Surrogate-model predictions

Task: estimate the estimated HSE06 result for N on O's site next to Y on Ga's site in beta-Ga2O3.
Answer: binding energy, neutral complex from neutral partners -0.44 eV

Task: estimate the estimated HSE06 result for the N_O substitutional defect in the first coordination shell of the S_O substitutional defect in θ-Al2O3.
Answer: defect-pair binding energy for N_O(-1) + S_O(0) → N_O–S_O(-1) 0.05 eV

Task: estimate the estimated HSE06 result for Cl on C's site next to Mg on C's site in diamond.
Answer: complex binding energy for total charge -1 4.81 eV

Q: What does estimated HSE06 give for Se on the O sublattice next to the Cu_i defect in monoclinic HfO2?
A: The charge-neutral pair binding energy is 0.7 eV.

Q: What does ML-HSE06 give for one P atom in place of a host Si atom next to C substituting for O in zircon-type HfSiO4?
A: The energy gain upon C_O(-2) + P_Si(-1) → C_O–P_Si(-3) is 0.34 eV.

Q: What does ML-HSE06 give for a complex of substitutional Pd on the Si sublattice and a Cu atom at an interstitial site in silicon?
A: The binding energy evaluated at the valence band's top is 0.09 eV.

Task: estimate the estimated HSE06 result for the 1NN complex of substitutional Sn on the Ti site with one Fe atom in place of a host Ti atom in rutile TiO2 [P42/mnm].
Answer: pair binding energy for a Fermi level at the host's own trapped hole's level 0.07 eV

Q: What does ML-estimated HSE06 give for the Be_Mo-Mg_Mo complex in 2H-MoS2?
A: The binding energy for E_F pinned at the valence band's top is 1.41 eV.